Surrogate-model predictions

| Crystal | Symmetry | Case | Method | Result |
|---|---|---|---|---|
| corundum (Al2O3) | - | Ge substitutional on Al next to a P substitutional on Al | ML-HSE | binding energy (positive if they attract) (Fermi level at the valence band's top) -0.79 eV |
| α-quartz GeO2 | No. 152 | F substitutional on O next to interstitial Na | ML-HSE | binding energy (positive if they attract) (Fermi level at the conduction band's bottom) 0.52 eV |
| 4H-SiC | - | F substitutional on Si next to a Ge substitutional on Si | ML-HSE | binding energy (positive if they attract) (Fermi level at the valence band's top) 0.02 eV |
| Hf1 O2 | No. 29 | Cu substitutional on Hf next to an O vacancy defect | ML-HSE | binding energy (positive if they attract) (Cu_Hf(-3) + v_O(-1) → Cu_Hf–v_O(-4)) 0.69 eV |